Estimates from a network trained on simulations for real and hypothetical materials (not simulated directly).

With ML-r2SCAN with HSE06's shift, we obtain for melt-quenched amorphous Al35.4Si6.2O43.7N14.6 (remark: a learned potential made the glass; this method failed a lab check) a predicted Tauc band gap of 5.0 eV. With ML-r2SCAN with HSE06's shift, we obtain for melt-quenched amorphous P-Hf-Si-O (cation ratio P:Hf:Si = 56:33:11) (remark: a learned potential made the glass; this method failed a lab check) a predicted Tauc band gap of 6.5 eV. With ML-r2SCAN with HSE06's shift, we obtain for amorphous Al59Ta31Fe10 oxynitride with 33% N (remark: a learned potential made the glass; this method failed a lab check) a predicted Tauc band gap of 3.7 eV. Calculations on melt-quenched amorphous S-Sn-Te (38 at.% Sn and 17 at.% Te, balance S) with ML-r2SCAN with HSE06's shift (remark: a learned potential made the glass; this method failed a lab check) yield a predicted Tauc band gap of 0.8 eV.